| Compound | Space group | Method | Shear elastic modulus [GPa] |
|---|---|---|---|
| Bi4La8SnTe3 | R-3m, #166 | ML-r2SCAN+rVV10 | 30.6 |